Estimated by a model fitted to DFT

estimated HSE06 run on monoclinic hafnium dioxide (P2₁/c, No. 14), complex of a Ta-on-Hf substitution and a Cu interstitial defect (Ta_Hf–Cuᵢ) finished: E_bind for Fermi level at the host's own trapped hole's level (positive if bound) = -0.83 eV
surrogate HSE06 run on beta-gallia, complex of a Si-on-Ga substitution and a Fe interstitial defect (Si_Ga–Feᵢ) finished: E_bind for Si_Ga⁺ + Feᵢ⁺ -> (Si_Ga–Feᵢ)²⁺ (positive if bound) = -0.51 eV
ML-predicted HSE06 run on β-trisilicon tetranitride, complex of a Cd-on-Si substitution and a Li interstitial defect (Cd_Si–Liᵢ) finished: E_bind for Cd_Si⁻ + Liᵢ⁺ -> (Cd_Si–Liᵢ)⁰ (positive if bound) = 1.04 eV
ML-estimated HSE06 run on zinc-blende GaAs (F-43m), Ti on Ga's site next to interstitial H finished: E_bind for Ti_Ga⁺ + Hᵢ⁻ -> (Ti_Ga–Hᵢ)⁰ (positive if bound) = 1.02 eV
ML-HSE06 run on rutile germanium oxide (P4₂/mnm, No. 136), complex of a Sb-on-Ge substitution and an Y-on-Ge substitution (Sb_Ge–Y_Ge) finished: E_bind for neutral pair from neutral constituents (positive if bound) = 3.59 eV
ML-predicted HSE06 run on m-zirconium oxide, complex of an Ag-on-Zr substitution and a Si-on-Zr substitution (Ag_Zr–Si_Zr) finished: E_bind for Ag_Zr⁻ + Si_Zr⁰ -> (Ag_Zr–Si_Zr)⁻ (positive if bound) = 1.04 eV
ML-HSE06 run on elemental silicon, Ge-vacancy complex (Ge_Si–Vac_Si) finished: E_bind for Ge_Si⁰ + Vac_Si⁻ -> (Ge_Si–Vac_Si)⁻ (positive if bound) = 0.44 eV
surrogate HSE06 run on c-indium sesquioxide, complex of a S-on-O substitution and a S-on-O substitution (S_O–S_O) finished: E_bind for neutral pair from neutral constituents (positive if bound) = 0.21 eV
surrogate HSE06 run on cubic Y2O3 (Ia-3), In on Y's site next to Se on O's site finished: E_bind for In_Y⁰ + Se_O²⁺ -> (In_Y–Se_O)²⁺ (positive if bound) = 0.75 eV
surrogate HSE06 run on 2H-tungsten(IV) sulfide (P6₃/mmc, No. 194), complex of a Be-on-W substitution and an O-on-S substitution (Be_W–O_S) finished: E_bind for neutral pair from neutral constituents (positive if bound) = 0.38 eV
ML-estimated HSE06 run on β-carborundum, complex of a Si vacancy defect and a vanadium interstitial defect finished: E_bind for Vac_Si⁻ + vanadiumᵢ⁺ -> (Vac_Si–vanadiumᵢ)⁰ (positive if bound) = 4.27 eV
ML-predicted HSE06 run on gallium monophosphide, complex of a Be-on-Ga substitution and a F-on-P substitution (Be_Ga–F_P) finished: E_bind for Be_Ga⁻ + F_P²⁺ -> (Be_Ga–F_P)⁺ (positive if bound) = 1.33 eV